Machine-learning estimates, not calculations

ML-estimated r²SCAN+rVV10 run on AuSn (0001) covered by platinum monogermanide (001) finished: work of separation = 1.76 J/m^2
ML-estimated r²SCAN+rVV10 run on ScNiBi (100) covered by silicon carbide (100) [F-43m] finished: work of separation = 3.64 J/m^2
ML-estimated r²SCAN+rVV10 run on Pa-3 RuTe2(100) on P42/m PdS(001) finished: work of separation = 0.97 J/m^2
ML-estimated r²SCAN+rVV10 run on hexagonal lanthanum (0001) covered by SrMg (111) finished: work of separation = 1.45 J/m^2
ML-estimated r²SCAN+rVV10 run on Fd-3m LiGa(110) on P63/mmc Ti(0001) finished: work of separation = 2.79 J/m^2
ML-estimated r²SCAN+rVV10 run on calcium scandate (001) covered by vanadium phosphide (10-10) (remark: this method failed a lab check: work of separation) finished: work of separation = 1.05 J/m^2
ML-estimated r²SCAN+rVV10 run on AgMg(110) on IrO2(101) (rutile structure) (remark: this method has passed no lab check, and failed one on pairs that react) finished: work of separation = 2.77 J/m^2
ML-estimated r²SCAN+rVV10 run on cesium bromide (110) covered by c-BN (110) finished: work of separation = 0.32 J/m^2
ML-estimated r²SCAN+rVV10 run on copper zinc germanium selenide (001) covered by tetragonal zirconia (001) finished: work of separation = 0.42 J/m^2
ML-estimated r²SCAN+rVV10 run on potassium iodide (100) covered by gold (111) (remark: this method failed a lab check: work of separation) finished: work of separation = 0.48 J/m^2
ML-estimated r²SCAN+rVV10 run on KDyS2 (10-14) covered by dysprosium dihydride (110) (remark: this method failed a lab check: work of separation) finished: work of separation = 0.9 J/m^2
ML-estimated r²SCAN+rVV10 run on antimony trisulfide (100) covered by TaNi2 (110) (remark: this method failed a lab check: work of separation) finished: work of separation = 2.35 J/m^2
ML-estimated r²SCAN+rVV10 run on CaCd2As2 (0001) covered by lanthanum monotelluride (100) (remark: this method failed a lab check: work of separation) finished: work of separation = 0.75 J/m^2
ML-estimated r²SCAN+rVV10 run on GeAsSe (001) covered by Mo3Te4 (10-11) (remark: this method failed a lab check: work of separation) finished: work of separation = 0.34 J/m^2
ML-estimated r²SCAN+rVV10 run on Pt3Ge2 (101) covered by zirconium disilicide (001) finished: work of separation = 2.7 J/m^2
ML-estimated r²SCAN+rVV10 run on P-62m Pt2Ge(10-10) on Pm-3m Ni3Si(100) finished: work of separation = 4.45 J/m^2
ML-estimated r²SCAN+rVV10 run on VIr3 (111) covered by Nb4AlC3 (0001) finished: work of separation = 5.53 J/m^2
ML-estimated r²SCAN+rVV10 run on tantalum triselenide (10-1) covered by nickel monoaluminide (111) finished: work of separation = 1.07 J/m^2
ML-estimated r²SCAN+rVV10 run on hafnium nitride (100) covered by yttrium dodecaboride (100) finished: work of separation = 3.12 J/m^2
ML-estimated r²SCAN+rVV10 run on BaHfN2 (001) covered by MnGa (001) (remark: this method failed a lab check: work of separation) finished: work of separation = 1.11 J/m^2
ML-estimated r²SCAN+rVV10 run on zinc selenide (110) covered by HoHg (100) (remark: this method failed a lab check: work of separation) finished: work of separation = 1.96 J/m^2
ML-estimated r²SCAN+rVV10 run on Fm-3m InTe(111) on P63/mmc InGaO3(0001) (remark: this method failed a lab check: work of separation) finished: work of separation = 1.19 J/m^2
ML-estimated r²SCAN+rVV10 run on gold (110) covered by CoGa3 (111) finished: work of separation = 2.37 J/m^2
ML-estimated r²SCAN+rVV10 run on Fm-3m Co2MnGe(110) on Fm-3m NaBr(100) (remark: this method failed a lab check: work of separation) finished: work of separation = 0.56 J/m^2
ML-estimated r²SCAN+rVV10 run on tungsten disulfide (0001) covered by scandium dodecaboride (111) (remark: this method failed a lab check: work of separation) finished: work of separation = 0.74 J/m^2
ML-estimated r²SCAN+rVV10 run on lanthanum monosulfide (100) covered by Co2FeAl (110) finished: work of separation = 1.9 J/m^2
ML-estimated r²SCAN+rVV10 run on rhenium (0001) bonded to lithium chloride (110) (remark: this method failed a lab check: a work of adhesion's change between two substrates) finished: work of separation = 0.5 J/m^2
ML-estimated r²SCAN+rVV10 run on barium telluride (100) covered by barium stannate (110) finished: work of separation = 0.79 J/m^2
ML-estimated r²SCAN+rVV10 run on tantalum disulfide (0001) covered by vanadium (111) finished: work of separation = 3.13 J/m^2
ML-estimated r²SCAN+rVV10 run on praseodymium dihydride (111) covered by Nb3Se4 (10-10) finished: work of separation = 1.38 J/m^2
ML-estimated r²SCAN+rVV10 run on zinc telluride (100) covered by Ta5N6 (0001) (remark: this method failed a lab check: work of separation) finished: work of separation = 1.99 J/m^2
ML-estimated r²SCAN+rVV10 run on gold (001) bonded to α-silicon nitride-type silicon nitride (0001) (remark: this method failed its lab check) finished: work of separation = 1.03 J/m^2